These calculated values have been blurred a little, so none is exact

- periclase (MgO), nearest-neighbor pair of a missing O atom and B substituting for Mg: approximate HSE06 (remark: B_Mg–v_O can rearrange into a lower defect) binding energy for all-neutral constituents 1.1 eV